According to ML-r2SCAN+rVV10 with HSE06 band edges, Fm-3m HoAs(100) on P63mc AlN(10-10) (remark: this method failed a lab check; 4f levels left out) has a Schottky barrier Φ_p of 2.9 eV.
According to ML-r2SCAN+rVV10 with HSE06 band edges, P63/mmc Nb4AlC3(0001) on Pbca PdO2(001) (remark: this method failed a lab check) has a Schottky barrier Φ_p of 1.0 eV.